Estimates, from a fitted model

Each compound, then its ML-estimated high-frequency permittivity
Ba$_2$Mg$_2$O$_{22}$Sb$_{12}$ = 4.25
SeF4 (P212121) = 2.43
Br$_7$CYb = 3.52
Ge$_3$Sb$_4$ = 24.2
Se0.9S0.1 = 8.0
Na6CdTe4 = 4.63
Au$_{0.7}$Br$_{0.3}$F$_3$ = 2.96
K0.04Ga0.96CuSe2 = 7.6
Cr$_{0.8}$Mn$_{0.2}$O$_3$ = 4.28
N$_5$O$_{14}$Y = 2.61
RbGaSe2 = 4.47
CuGeP$_2$S$_6$ (P2/c) = 6.7
Si$_{0.4}$Zr$_{0.6}$O$_2$ = 3.91
Cl$_3$NaZn = 2.61
CdFe2Se4 = 9.0
Br$_2$K$_4$S = 2.67
copper monofluoride = 3.43
MgO$_3$Tb = 3.93
AlLaS$_3$ = 6.9
I$_4$Re = 7.0
Y$_2$Ge$_{0.8}$Si$_{0.2}$O$_5$ = 3.44
stannous metaphosphate = 3.05
Al$_{0.12}$In$_{0.5}$Ga$_{0.38}$As$_{0.6}$P$_{0.4}$ = 9.9
In$_2$Fe$_{0.75}$Ni$_{0.25}$S$_4$ (Fd$\bar{3}$m) = 7.6
Fe$_2$S$_8$Se$_3$ (P6$_3$mc) = 7.8
beryllium arsenide = 9.3
platinum triiodide = 9.4
CaEuSe$_2$ = 5.4
As$_2$CdS$_4$ = 7.1
PtAs$_{0.25}$Sb$_{1.75}$ = 30.9
Ti$_{0.91}$Sc$_{0.09}$O$_{1.9259}$ = 5.7
germanium carbide = 7.3